All values below are estimates from a machine-learned model of what the named method would give, not calculations or measurements. Some random noise has been added.

In this work, the film-substrate work of separation (including relaxation, with the impurity remaining on the surface where it is more stable) for Ru(0001) in contact with anti-CdI2-type Ta2C(01-12) across an interface containing H at 2.2 atoms per nm² (remark: not checked against measurements) at the ML-r2SCAN level is 3.4 J/m2.
With exchange and correlation described by ML-r2SCAN+rVV10, the relaxed work of separation (impurity left on the energetically preferred surface) for an overlayer of Rh(001) on MoN(10-11) (δ-MoN structure) with S at a coverage of 0.42 ML at the buried interface (remark: this method has passed no lab check, and failed one on pairs that react) is 2.0 J/m2.
For an overlayer of NiAl(110) on MnP-type NiSi(111) with N at a dose of 9.7e14 cm^-2 at the buried interface (remark: not checked against measurements), we find the ML-r2SCAN relaxed separation energy per unit area to be about 2.02 J/m2.
Note on substitutional Si at the interface that Ge(110) forms with RhSi (remark: an idealized interface): interfacial dopant segregation energy with ML-r2SCAN is -0.4 eV.
In the ML-r2SCAN description of the Sn(100)/W-ended CuAl2-type W2B(001) junction incorporating 13.5 B atoms per square nanometre (remark: not checked against measurements), the separation energy per unit area (after relaxation, impurity kept on the side that minimizes the energy) is about 0.88 J/m².
In the ML-HSE06 description of the 1NN complex of the Al-on-Si substitution with the H_Ge substitutional defect in SiGe (F-43m) (remark: all defects neutral), the binding energy is 1.43 eV.
